Values estimated by a neural network for materials that may not exist (not first-principles results).

Calculations on I4/mcm Zr2Si(211) on P-3m1 SrMg2N2(10-11) with ML-r²SCAN+rVV10 with HSE06 band edges (remark: this method failed a lab check) yield a hole barrier of 2.03 eV.

With ML-r²SCAN+rVV10 with HSE06 band edges, we obtain for P-6m2 NbN(10-10) on Pnma SrSnO3(001) (remark: this method failed a lab check) a hole barrier of 3.47 eV.

With ML-r²SCAN+rVV10 with HSE06 band edges, we obtain for 1T'-MoTe₂ (001) on tetragonal Ba₄As₂O (001) (remark: this method failed a lab check) a hole barrier of 0.12 eV.

Calculations on cubic RhSi (100) on antifluorite K₂S (111) with ML-r²SCAN+rVV10 with HSE06 band edges (remark: this method failed a lab check) yield a hole barrier of 2.27 eV.

Calculations on P63/mmc Tl(10-11) on Fm-3m CsH(100) with ML-r²SCAN+rVV10 with HSE06 band edges (remark: this method failed a lab check) yield a hole barrier of 2.15 eV.

Calculations on δ-NbN (100) on GaSe (0001) [P6₃/mmc] with ML-r²SCAN+rVV10 with HSE06 band edges (remark: this method failed a lab check) yield a hole barrier of 1.64 eV.

Calculations on hexagonal Zr (10-10) on cubic GaSb (111)A with ML-r²SCAN+rVV10 with HSE06 band edges (remark: this method failed a lab check) yield a hole barrier of 0.13 eV.

With ML-r²SCAN+rVV10 with HSE06 band edges, we obtain for cubic YSe (100) on rhombohedral CaPdF₆ (01-12) (remark: this method failed a lab check) a hole barrier of 3.45 eV.

With ML-r²SCAN+rVV10 with HSE06 band edges, we obtain for P-6m2 NbN(10-10) on R-3c TeO3(01-12), fit 4 (remark: this method failed a lab check) a hole barrier of 3.23 eV.

Calculations on C15 YPt₂ (110) on monoclinic CaGa₄O₇ (100) with ML-r²SCAN+rVV10 with HSE06 band edges (remark: this method failed a lab check) yield a hole barrier of 3.81 eV.

Calculations on orthorhombic TiSi (001) on tetragonal ZnSiAs₂ (100) with ML-r²SCAN+rVV10 with HSE06 band edges (remark: this method failed a lab check) yield a hole barrier of 0.59 eV.

With ML-r²SCAN+rVV10 with HSE06 band edges, we obtain for hexagonal TaS₂ (0001) on orthorhombic BiVO₄ (010) (remark: this method failed a lab check) a hole barrier of 1.86 eV.